# Surrogate-model predictions for known or invented materials (not calculations)

We ran ML-r2SCAN+rVV10 on Cd(0001) on YAlO3(001) (orthorhombic perovskite structure) (remark: this method failed a lab check) and found that its work of separation is 0.7 J/m². We ran ML-r2SCAN+rVV10 on Zr(0001) on TiO2(100) (rutile structure) (remark: this method failed a lab check) and found that its work of separation is 2.8 J/m². We ran ML-r2SCAN+rVV10 on TiSi-ended Ti₅Si₃ (0001) with a Ni (001) overlayer (remark: this method failed a lab check) and found that its work of separation is 4.6 J/m². We ran ML-r2SCAN+rVV10 on Mg-ended KMgF₃ (001) with a Mg (0001) overlayer (remark: this method failed a lab check) and found that its work of separation is 0.4 J/m². When ZnGa₂O₄ (001) with a Na (110) overlayer is calculated with ML-r2SCAN+rVV10 (remark: this method failed a lab check), the work of separation is 1.1 J/m². When W(110) on MoC(10−10) (tungsten carbide structure) is calculated with ML-r2SCAN+rVV10 (remark: this method failed a lab check), the work of separation is 6.1 J/m². When Al(111) on B-ended NbB2(0001) (aluminium diboride structure) is calculated with ML-r2SCAN+rVV10 (remark: this method failed a lab check), the work of separation is 2.7 J/m². We ran ML-r2SCAN+rVV10 on BaO-ended BaZrO₃ (001) with a Hf (0001) overlayer (remark: this method failed a lab check) and found that its work of separation is 1.2 J/m². When VB (101) with a Rh (001) overlayer is calculated with ML-r2SCAN+rVV10 (remark: this method failed a lab check), the work of separation is 5.2 J/m². We ran ML-r2SCAN+rVV10 on SrO (110) with a Cd (0001) overlayer (remark: this method failed a lab check) and found that its work of separation is 1.2 J/m². When YTaO₄ (010) with a CuZn (110) overlayer is calculated with ML-r2SCAN+rVV10 (remark: this method failed a lab check), the work of separation is 0.5 J/m². We ran ML-r2SCAN+rVV10 on Ba(110) on TiO2(101) (rutile structure) (remark: this method failed a lab check) and found that its work of separation is 1.8 J/m².